* SrRbAs in Pnma: ML-r²SCAN K_0 22 GPa
* Zr8YBa16O33 in P4/mmm: ML-r²SCAN K_0 119 GPa
* Ba3Ca5Zn5Cu2O15 in Cmcm: ML-r²SCAN K_0 110 GPa
* Ti(SeO3)2 in R-3: ML-r2SCAN+rVV10 K_0 34 GPa
* Pt2Te3 in R-3c: ML-r2SCAN+rVV10 K_0 99 GPa
* Rh3Se2 in Ibam: ML-r2SCAN+rVV10 K_0 163 GPa
* In6NbTe2P in P-6m2: ML-r2SCAN+rVV10 K_0 42 GPa
* Heusler GaTaNi2: ML-r²SCAN K_0 216 GPa